Calculated results with some random noise added

formula & space group & system & functional & remark & result \\
\hline
monoclinic gallium sesquioxide & - & Zr substitutional on Ga neighboring a Li substitutional on Ga & approximate DFT-HSE06 & - & transition level above valence band (+2/+1) 0.28 eV \\
beta-trisilicon tetranitride & P6_3/m & Si antisite on the N site neighboring a P substitutional on Si & approximate DFT-HSE06 & P_Si–Si_N(-2) can rearrange into a lower defect; some electrons of P_Si–Si_N(-3) may be the host's own; P_Si–Si_N can rearrange into a lower defect & transition level above valence band (-2/-3) 5.76 eV \\